Estimates for ideal, clean interfaces

TaB(001) [Cmcm] on top of SrZrO3(110) [Pm-3m] | surrogate r²SCAN+rVV10 (remark: this method failed a lab check: work of separation) | ideal work of separation 1.99 J/m2
NdS(100) [Fm-3m] on top of NiS(11-20) [R3m] | surrogate r²SCAN+rVV10 | ideal work of separation 1.88 J/m2
FeNi3(111) [Pm-3m] on top of CaCO3(0001) [R-3c] | surrogate r²SCAN+rVV10 (remark: this method failed a lab check: work of separation) | ideal work of separation 0.88 J/m2
P63/mmc Ti3SiC2(0001) on Pm-3m PbTiO3(100) | surrogate r²SCAN+rVV10 (remark: this method failed a lab check: work of separation) | ideal work of separation 3.42 J/m2
Hf(10-11) [P6_3/mmc] on top of MgPSe3(0001) [R-3] | surrogate r²SCAN+rVV10 (remark: this method failed a lab check: work of separation) | ideal work of separation 3.34 J/m2
Mo5Ge3(101) [I4/mcm] on top of AlN(11-20) [P6_3mc] | surrogate r²SCAN+rVV10 (remark: this method failed a lab check: work of separation) | ideal work of separation 2.38 J/m2
TmAu(110) [Pm-3m] on top of Hf(0001) [P6_3/mmc] | surrogate r²SCAN+rVV10 | ideal work of separation 3.14 J/m2
Fm-3m TaN(100) on P21/c Pb2O3(100) | surrogate r²SCAN+rVV10 (remark: this method failed a lab check: work of separation) | ideal work of separation 2.75 J/m2
Cu3Sn(001) [Pmmn] on top of ZrGe(010) [Pnma] | surrogate r²SCAN+rVV10 | ideal work of separation 2.02 J/m2
AgInS2(110) [I-42d] on top of CaSe(100) [Fm-3m] | surrogate r²SCAN+rVV10 | ideal work of separation 0.68 J/m2
AgYTe2(001) [P-42_1m] on top of NaI(100) [Fm-3m] | surrogate r²SCAN+rVV10 | ideal work of separation 0.25 J/m2
LaCu2(10-10) [P6/mmm] on top of Sc2Te3(001) [Fddd] | surrogate r²SCAN+rVV10 (remark: this method failed a lab check: work of separation) | ideal work of separation 1.45 J/m2
Pt3Sn(111) coating on Zr-ended Zr2SnC(0001) | surrogate r²SCAN+rVV10 (remark: this method has passed no lab check, and failed one on pairs that react) | ideal work of separation 4.61 J/m2
AlTi4N3(0001) [P6_3/mmc] on top of Er(0001) [P6_3/mmc] | surrogate r²SCAN+rVV10 | ideal work of separation 3.31 J/m2
W(110) [Im-3m] on top of CaCN2(11-20) [R-3m] | surrogate r²SCAN+rVV10 (remark: this method failed a lab check: work of separation) | ideal work of separation 1.19 J/m2
LaRh(010) [Cmcm] on top of AlSb(100) [F-43m] | surrogate r²SCAN+rVV10 (remark: this method failed a lab check: work of separation) | ideal work of separation 1.59 J/m2